Estimates, from a fitted model

# ML-estimated C33 [GPa]; ML-estimated volume per atom [Å³ per atom]; ML-estimated linear thermal expansion coefficient [10⁻⁶/K]; ML-estimated enthalpy of formation ΔH_f [eV/atom]; ML-estimated highest phonon frequency [cm-1]
S4 V1 Y1 101 22.0 10.3 -1.4 479